These calculated values have been blurred a little, so none is exact

{"formula": "monoclinic Ga2O3", "case": "Li_Ga–H_i center", "xc": "approximate HSE06", "remark": "the host may rearrange around Li_Ga–H_i(+2)", "binding energy (positive if they attract) (Fermi level at the host's own trapped hole's level) [eV]": 0.22}
{"formula": "InGaZnO4", "sg": "P2/m", "case": "Hf on In's site next to a vacancy of O, an ordered alloy", "xc": "approximate HSE06", "binding energy (positive if they attract) (Hf_In(+1) + v_O(0) → Hf_In–v_O(+1)) [eV]": 0.22}